# Neural-network predictions

[ML-r2SCAN meta-GGA] Lu2AsPO8 (space group C2/m, No. 12): electron band mass = 0.68 m_e
[ML-r²SCAN+rVV10] B2H8Cl5Hg2N (space group P21/c): electron band mass = 0.72 m_e
[ML-r²SCAN+rVV10] Ga2SbSe4 (space group P4/nnc, No. 126): electron band mass = 0.85 m_e
[ML-r²SCAN+rVV10] MgSnTe6Se6 (space group P21/c): electron band mass = 0.32 m_e
[ML-r2SCAN meta-GGA] ordered Sr0.5Ca0.5Ga2B2Se7 (space group P-1, No. 2): electron band mass = 0.94 m_e
[ML-r2SCAN meta-GGA] Mg3BeZn8W4N16 (space group R3c, No. 161): electron band mass = 1.19 m_e
[ML-r²SCAN+U] Sr2FeAs3Se4O19 (space group P212121, No. 19): electron band mass = 33 m_e
[ML-r²SCAN+rVV10] Rb2ZnTe2 (space group Cm): electron band mass = 0.268 m_e